Neural-network predictions for known or invented materials (not calculations).

We ran ML-r2SCAN meta-GGA on Y8P3NH4 (R-3m, rhombohedral) and found that its average interband dielectric loss factor ε″ over the 800–2500 nm band is 10.8.
When the gadolinium cobalt silicide Gd2CoSi2 (C2/m, monoclinic) is calculated with ML-r2SCAN meta-GGA, the average interband dielectric loss factor ε″ over the 800–2500 nm band is 24.5.
We ran ML-r2SCAN meta-GGA on intermetallic Ca3La3Al8Co8 (I-43m, cubic) and found that its average interband dielectric loss factor ε″ over the 800–2500 nm band is 34.4.
When the niobium molybdenum boride Nb3Mo2B12 (R-3m, rhombohedral) is calculated with ML-r2SCAN meta-GGA, the average interband dielectric loss factor ε″ over the 800–2500 nm band is 49.0.
We ran ML-r2SCAN meta-GGA on intermetallic CaZn5Ag2 (Immm, orthorhombic) and found that its average interband dielectric loss factor ε″ over the 800–2500 nm band is 46.6.
When intermetallic MgZrLa2Ba2 (P-3m1, trigonal) is calculated with ML-r2SCAN meta-GGA, the average interband dielectric loss factor ε″ over the 800–2500 nm band is 41.8.
When ordered Ti3As0.5P1.5Y (C2/m, monoclinic) is calculated with ML-r2SCAN meta-GGA, the average interband dielectric loss factor ε″ over the 800–2500 nm band is 31.8.
We ran ML-r2SCAN+rVV10 on C2S (P-3m1) and found that its average interband dielectric loss factor ε″ over the 800–2500 nm band is 5.2.
We ran ML-r2SCAN meta-GGA on intermetallic Zr6NiGa2 (P-62m, hexagonal) and found that its average interband dielectric loss factor ε″ over the 800–2500 nm band is 30.2.
We ran ML-r2SCAN meta-GGA on Ca2Cr4NiMoC3 (Pm, monoclinic) and found that its average interband dielectric loss factor ε″ over the 800–2500 nm band is 31.2.
We ran ML-r2SCAN+rVV10 on the iridium niobium sulfide IrNb15S32 (P1, triclinic) and found that its average interband dielectric loss factor ε″ over the 800–2500 nm band is 11.9.
When Y5Mg6 (C2/m) is calculated with ML-r2SCAN meta-GGA, the average interband dielectric loss factor ε″ over the 800–2500 nm band is 35.1.